| Formula | Method | Remark | Material density [g/cm3] |
|---|---|---|---|
| amorphous Co48P15Al37 | ML-r²SCAN | a learned potential made the glass | 5.9 |